Output of a DFT surrogate for real and hypothetical materials (not simulated directly)

Calculations on a chalcopyrite MgP2Sn(001) slab with an ML model of the study of adsorption in HSE06 (starting from r2SCAN+rVV10's structures) yield an adsorption energy of CO by HSE06 of -0.39 eV.

Calculations on Li on the Ca site (LiCa) in CaSO4 (calcium sulfate) [I41/a] with ML-r2SCAN with HSE06 band edges (remark: further charges may be stable) yield a transition level above valence band (0/-1) of 1.48 eV.

With ML-r2SCAN, we obtain for MoP2V [P-3m1] a formation energy of -0.77 eV/atom.

Calculations on Mn7NiSi8Zr8 [Immm] with ML-r2SCAN yield an estimated band gap of 0.00 eV.

Calculations on Cl6HfPd [R-3] with ML-r2SCAN yield an estimated band gap of 1.80 eV.

With ML-r2SCAN, we obtain for an AuLa3LiO8Y(0001) slab [P3] an ionization potential of 4.97 eV.

Calculations on amorphous Ge32Si27S41 with ML-r2SCAN+D3 (remark: a learned potential made the glass) yield a formation energy of -0.22 eV/atom.

Calculations on the junction between β-In0.5Ga1.5O3 and β-Ga2O3 on a (010) β-Al0.75In0.5Ga0.75O3 substrate with an ML model of a dielectric-dependent hybrid with spin–orbit coupling (remark: this method failed a lab check) yield a hole barrier from the first layer into the second of -0.02 eV.